ML estimates for possibly hypothetical materials (not calculations).

Formula & Symmetry & System & Theory & Remark & Result \\
\hline
interface between TiAl(101) and W-terminated W$_{2}$B(001) & - & - & ML-r2SCAN+rVV10 & this method failed a lab check & work of separation 4.8 J m-2 \\
KGeF$_{5}$ & #15 & absolute temperature 300 K & ML-r2SCAN & - & isotopically pure lattice thermal conductivity 1.2 W/m-K \\